Note: every value here is a machine-learned estimate of the named method's result; none was calculated or measured. Some random noise has been added.

For reference, the ML-HSE06 pair binding energy (energy of the isolated neutral defects minus that of the neutral pair) for an interstitial Pt atom in the first coordination shell of the Ti_i defect in rhombohedral LaAlO3 is 1.00 eV.
The ML-HSE06 prediction for the binding energy (energy released when two neutral defects form a neutral pair) of a complex of Mo substituting for Si and Sb substituting for Si at nearest-neighbour separation in Si (Fd-3m) is about 1.56 eV.
Modelling the V_Hf defect immediately neighbouring N occupying one O site in polar orthorhombic HfO2 with ML-HSE06, one finds that the binding energy (cost of moving the two defects far apart, all species neutral) is 2.6 eV.
What does ML-r2SCAN give for the relaxed separation energy per unit area of the Sb(0001)/B-ended aluminium diboride-type ZrB2(0001) stack with 8.7 atoms/nm² of Cl between the layers (remark: not checked against measurements)? 0.2 J/m².
Question: For substitutional Te on the O site paired with one H atom in place of a host O atom at nearest-neighbour distance in Ga2O3 (C2/m), what is the binding energy (drop in energy from two distant neutral defects to one neutral pair) in ML-HSE06? Answer: about -0.2 eV.
The capture energy (drop in energy on adding one neutral interstitial to the neutral cluster) obtained with ML-HSE06 for an extra W atom between lattice sites held at a vacancy whose nearest neighbours include four Bi in Si (Fd-3m) is 0.6 eV.
With exchange and correlation described by ML-r2SCAN, the interface segregation energy (referenced to the dopant inside the semiconductor, negative if the best interface site attracts it) for a single Ta interstitial located at the SiGe(001)/V5Si3 boundary (remark: an idealized interface) is about -4.15 eV.
With exchange and correlation described by ML-HSE06, the defect-defect binding energy for Pt at a site normally held by Ge in the first coordination shell of Sr on the Si sublattice in SiGe, ordered as zinc blende (the real alloy is random) (remark: all defects neutral) is 1.4 eV.
